At the ML-r2SCAN+rVV10 level, tetragonal HgAg4Ga2Zn4Sc2S13 in I-4 shows a highest LO phonon frequency at Γ of 393 cm-1.